{"compound": "TlAgTe (101) [Pnma]/tungsten diselenide (0001) [P6₃/mmc] junction", "method": "ML-r2SCAN+rVV10 with HSE06 band edges", "conduction band step from the substrate to the film [eV]": 0.00}
{"compound": "indium(I) iodide (111) [Cmcm]/Ca₄Sb₂O (001) [I4/mmm] junction", "method": "ML-r2SCAN+rVV10 with HSE06 band edges", "conduction band step from the substrate to the film [eV]": -0.31}
{"compound": "Fd-3m C(110) on Cmce BaSiN2(010)", "method": "ML-r2SCAN+rVV10 with HSE06 band edges", "conduction band step from the substrate to the film [eV]": -0.85}
{"compound": "R-3c AlF3(01-12) on P-3m1 TiS2(0001)", "method": "ML-r2SCAN+rVV10 with HSE06 band edges", "conduction band step from the substrate to the film [eV]": 2.79}
{"compound": "silicon (100) [Fd3̄m]/SnF₃ (111) [Fm3̄m] junction", "method": "ML-r2SCAN+rVV10 with HSE06 band edges", "conduction band step from the substrate to the film [eV]": -0.44}
{"compound": "CaMg₂As₂ (101̄1) [P3̄m1]/Sr₂Sn (001) [Pnma] junction", "method": "ML-r2SCAN+rVV10 with HSE06 band edges", "conduction band step from the substrate to the film [eV]": 0.19}
{"compound": "R-3c Ga2O3(0001) on P42/nmc ZrO2(101)", "method": "ML-r2SCAN+rVV10 with HSE06 band edges", "conduction band step from the substrate to the film [eV]": -0.64}
{"compound": "gadolinium orthogallate (110) [Pnma]/platinum tetrafluoride (100) [Fdd2] junction", "method": "ML-r2SCAN+rVV10 with HSE06 band edges", "remark": "4f levels left out", "conduction band step from the substrate to the film [eV]": 2.53}
{"compound": "thallium iodide (010) [Cmcm]/indium monoselenide (0001) [R3m] junction", "method": "ML-r2SCAN+rVV10 with HSE06 band edges", "conduction band step from the substrate to the film [eV]": 1.46}
{"compound": "magnesium oxide (100) [Fm3̄m]/lithium antimonide (110) [Fm3̄m] junction", "method": "ML-r2SCAN+rVV10 with HSE06 band edges", "conduction band step from the substrate to the film [eV]": 2.15}
{"compound": "yttrium nitride (100) [Fm3̄m]/zirconia (001) [P4₂/nmc] junction, coincidence cell 3", "method": "ML-r2SCAN+rVV10 with HSE06 band edges", "conduction band step from the substrate to the film [eV]": -1.73}
{"compound": "hafnium oxide (001) [P4₂/nmc]/calcium metaborate (001) [Pbcn] junction", "method": "ML-r2SCAN+rVV10 with HSE06 band edges", "conduction band step from the substrate to the film [eV]": -1.22}
{"compound": "platinum dioxide (010) [Pnnm]/strontium orthovanadate (011̄2) [R3̄m] junction", "method": "ML-r2SCAN+rVV10 with HSE06 band edges", "conduction band step from the substrate to the film [eV]": -1.86}
{"compound": "yttrium chromite (110) [Pnma]/alumina (011̄2) [R3̄c] junction", "method": "ML-r2SCAN+rVV10 with HSE06 band edges", "conduction band step from the substrate to the film [eV]": -2.84}
{"compound": "molybdenum ditelluride (0001) [P6₃/mmc]/Rb₂HgO₂ (101) [I4/mmm] junction", "method": "ML-r2SCAN+rVV10 with HSE06 band edges", "conduction band step from the substrate to the film [eV]": -2.23}
{"compound": "rubidium chloride (100) [Fm3̄m]/gallium oxide (011̄2) [R3̄c] junction", "method": "ML-r2SCAN+rVV10 with HSE06 band edges", "conduction band step from the substrate to the film [eV]": 1.21}
{"compound": "P63mc KSnAs(10-10) on R-3c Al2O3(01-12)", "method": "ML-r2SCAN+rVV10 with HSE06 band edges", "conduction band step from the substrate to the film [eV]": -2.74}
{"compound": "tantalum oxynitride (111̄) [P2₁/c]/sodium fluoride (100) [Fm3̄m] junction", "method": "ML-r2SCAN+rVV10 with HSE06 band edges", "conduction band step from the substrate to the film [eV]": -2.66}
{"compound": "potassium iodide (100) [Fm3̄m]/strontium telluride (100) [Fm3̄m] junction", "method": "ML-r2SCAN+rVV10 with HSE06 band edges", "conduction band step from the substrate to the film [eV]": 0.71}
{"compound": "bismuth oxychloride (001) [P4/nmm]/lead telluride (100) [Fm3̄m] junction", "method": "ML-r2SCAN+rVV10 with HSE06 band edges", "conduction band step from the substrate to the film [eV]": -0.50}
{"compound": "tetraindium triselenide (010) [Pnnm]/calcium molybdate (101) [I4₁/a] junction, coincidence cell 4", "method": "ML-r2SCAN+rVV10 with HSE06 band edges", "conduction band step from the substrate to the film [eV]": -0.72}
{"compound": "bismuth tantalate (010) [Pnna]/germanium selenide (100) [Pnma] junction", "method": "ML-r2SCAN+rVV10 with HSE06 band edges", "conduction band step from the substrate to the film [eV]": 1.22}
{"compound": "sodium fluoride (100) [Fm3̄m]/cadmium metaarsenate (101̄0) [P3̄1m] junction", "method": "ML-r2SCAN+rVV10 with HSE06 band edges", "conduction band step from the substrate to the film [eV]": 4.22}
{"compound": "bismuth vanadate (010) [C2/c]/tungsten disulfide (0001) [P6₃/mmc] junction", "method": "ML-r2SCAN+rVV10 with HSE06 band edges", "conduction band step from the substrate to the film [eV]": -0.66}
{"compound": "gadolinium aluminate (100) [Pnma]/ruthenium diantimonide (110) [Pnnm] junction, coincidence cell 2", "method": "ML-r2SCAN+rVV10 with HSE06 band edges", "remark": "4f levels left out", "conduction band step from the substrate to the film [eV]": 3.15}
{"compound": "hafnium oxide (001) [Pbca]/calcium stannate (010) [Pnma] junction", "method": "ML-r2SCAN+rVV10 with HSE06 band edges", "conduction band step from the substrate to the film [eV]": 1.51}
{"compound": "hafnium oxide (101̄) [P2₁/c]/copper indium diselenide (110) [I4̄2d] junction", "method": "ML-r2SCAN+rVV10 with HSE06 band edges", "conduction band step from the substrate to the film [eV]": 2.24}
{"compound": "P-3m1 MgO2H2(0001) on Fm-3m GeTe(110)", "method": "ML-r2SCAN+rVV10 with HSE06 band edges", "conduction band step from the substrate to the film [eV]": 5.05}
{"compound": "P-4m2 AlInAs2(100) [zincblende (110)] on P-3m1 La2O2S(0001), fit 3", "method": "ML-r2SCAN+rVV10 with HSE06 band edges", "conduction band step from the substrate to the film [eV]": -0.69}
{"compound": "zinc cyanamide (110) [I4̄2d]/terbium oxytelluride (101) [I4/mmm] junction", "method": "ML-r2SCAN+rVV10 with HSE06 band edges", "remark": "4f levels left out", "conduction band step from the substrate to the film [eV]": 0.71}
{"compound": "P63mc CdS(11-20) on Pnma GeSe(100)", "method": "ML-r2SCAN+rVV10 with HSE06 band edges", "conduction band step from the substrate to the film [eV]": -0.50}
{"compound": "Ca₃BiN (110) [Pm3̄m]/lead selenide (111) [Fm3̄m] junction, coincidence cell 2", "method": "ML-r2SCAN+rVV10 with HSE06 band edges", "conduction band step from the substrate to the film [eV]": 1.37}